Calculated results with some random noise added

Crystal & Case & Method & Trap level E_t − E_v (-/0) [eV] \\
\hline
2H-AlN & Si-Y pair (SiAl–YAl) & approximate HSE06 & 5.38 \\